# Predictions of a model fitted to DFT for real and hypothetical materials

Compound	Space group	Theory	Modulus of rigidity (G) [GPa]
tetragonal HfNb2Mn4	I4/mmm, #139	ML-DFT (r2SCAN)	73